Values estimated by a neural network for possibly hypothetical materials (not simulated directly):

Mn3Ta2O8 (C2/c)
functional: ML-r2SCAN+U
average electron effective mass: 4 mₑ

Cs2CdBrCl3 (R3)
functional: ML-r2SCAN+rVV10
average electron effective mass: 0.5 mₑ

Ti4H13C8N4 (P-1)
functional: ML-r2SCAN+rVV10
average electron effective mass: 7 mₑ

Cs2AgCl3 (R3)
functional: ML-r2SCAN+rVV10
average electron effective mass: 0.5 mₑ

NaCoCl3 (Pbca)
functional: ML-r2SCAN+U
average electron effective mass: 43 mₑ

YIn3N4 (P3m1)
functional: ML-DFT (r2SCAN)
average electron effective mass: 0.12 mₑ

LaAgZrS4 (Imma)
functional: ML-DFT (r2SCAN)
average electron effective mass: 0.5 mₑ

C12H8N6O2S (P2)
functional: ML-r2SCAN+rVV10
average electron effective mass: 7 mₑ

AgBiSrF6 (P-31c)
functional: ML-DFT (r2SCAN)
average electron effective mass: 1.3 mₑ

Li4Sc3GaSe8 (R-3m)
functional: ML-DFT (r2SCAN)
average electron effective mass: 0.4 mₑ

BaSr2SnS4 (Imma)
functional: ML-HSE06 + SOC
average electron effective mass: 0.4 mₑ

Sn3SiO5 (P21)
functional: ML-r2SCAN+rVV10
average electron effective mass: 0.8 mₑ

Cs2NaPbF6 (Cm)
functional: ML-DFT (r2SCAN)
average electron effective mass: 2.4 mₑ

Cs4AsH (C2/c)
functional: ML-r2SCAN+rVV10
average electron effective mass: 0.4 mₑ

RbPaWS6 (Pm)
functional: ML-DFT (r2SCAN)
average electron effective mass: 2.7 mₑ

P12H12Cl4N2Pt (P-1)
functional: ML-r2SCAN+rVV10
average electron effective mass: 3 mₑ

BiMn2O2(PO4) (Pnma)
functional: ML-r2SCAN+U
average electron effective mass: 1.1 mₑ

Be2TeSe (Cm)
functional: ML-r2SCAN+rVV10
average electron effective mass: 0.4 mₑ

AuC6H2O4N2·2H2O (P-1)
functional: ML-r2SCAN+rVV10
average electron effective mass: 7 mₑ

Cs3BaPb2F9 (Pnnm)
functional: ML-DFT (r2SCAN)
average electron effective mass: 0.9 mₑ

cryolite-type Na3TiF6
functional: ML-r2SCAN+U
average electron effective mass: 36 mₑ

Ca3Ce2ZrP6 (C2/m)
functional: ML-DFT (r2SCAN)
average electron effective mass: 5 mₑ

K4MnF7 (C2/m)
functional: ML-r2SCAN+U+rVV10
average electron effective mass: 20 mₑ

Bi7Nb3O18 (P21)
functional: ML-DFT (r2SCAN)
average electron effective mass: 1.7 mₑ

MgAl2WO6 (C2/c)
functional: ML-DFT (r2SCAN)
average electron effective mass: 9 mₑ

Al2In2Ga2P3N3 (C2)
functional: ML-DFT (r2SCAN)
average electron effective mass: 0.22 mₑ

Cs2RbBiCl6 (P21/c)
functional: ML-r2SCAN+rVV10
average electron effective mass: 1.4 mₑ

K2ZnSnSe4 (P4/nbm)
functional: ML-DFT (r2SCAN)
average electron effective mass: 0.4 mₑ

Mg2Ca3O8 (P-1)
functional: ML-r2SCAN+U
average electron effective mass: 1.5 mₑ

In5As3S3 (P-6m2)
functional: ML-HSE06 with spin-orbit coupling where it matters, over all directions
average electron effective mass: 0.11 mₑ

Hg3GaF6 (R-3m)
functional: ML-r2SCAN+rVV10
average electron effective mass: 0.6 mₑ

CsHgSiSe3 (C2/m)
functional: ML-r2SCAN+rVV10
average electron effective mass: 0.5 mₑ